Surrogate-model predictions for known or invented materials (not calculations)

With ML-r²SCAN, we obtain for MgCa2Zn2 (Cmmm) an elastic constant (C12) of 27 GPa.
With ML-r²SCAN, we obtain for yttrium aluminum rhodium oxide (Y2AlRh3O9) (P21/c, no. 14) a strongest infrared line's intensity of 1389 km/mol.
Calculations on Li5Ti4Nb5SiO25 (C2/m, no. 12) with ML-r²SCAN yield a Young's modulus of 187 GPa.
Calculations on molybdenum palladium selenide (Mo7Pd2Se17) (P1, no. 1) with ML-r²SCAN yield a predicted gap slope with log volume of 1.18 eV.